Estimated by a model fitted to DFT

With ML-r²SCAN+rVV10, we obtain for K(110) deposited on corundum-type Ga₂O₃(0001) (remark: this method failed a lab check: a work of adhesion's change between two substrates) a work of separation (WoS) of 1.38 J/m². Calculations on a monoclinic Ni₃Sn₄(201̄)/trigonal TiSe₂(0001) stack with ML-r²SCAN+rVV10 yield a work of interfacial separation of 0.77 J/m². With ML-r²SCAN+rVV10, we obtain for a TiSi₂(001) [Fddd]/tetragonal MoO₂(100) stack a work of interfacial separation of 2.49 J/m². With ML-r²SCAN+rVV10, we obtain for Fm-3m PrH2(110) on I-42d CaGeN2(001) (remark: this method failed a lab check: work of separation) a work of interfacial separation of 2.08 J/m². With ML-r²SCAN+rVV10, we obtain for a trigonal Te(101̄0)/tetragonal PrOI(001) stack a work of interfacial separation of 0.2 J/m². With ML-r²SCAN+rVV10, we obtain for an orthorhombic Nb₂B₃(010)/trigonal Ni₂In₃(101̄0) stack a work of interfacial separation of 3.56 J/m². Calculations on an InSe(0001) [P6₃/mmc]/tetragonal CdSnP₂(110) stack with ML-r²SCAN+rVV10 yield a work of interfacial separation of 0.21 J/m². With ML-r²SCAN+rVV10, we obtain for a cubic CoCr₂O₄(100)/cubic KMgF₃(100) stack a work of interfacial separation of 1.15 J/m².